Values estimated by a neural network for real and hypothetical materials (not calculations).

ML-r²SCAN+rVV10 gives Ca2SnS3 (P-3m1) a hole mass of 0.6 m_e.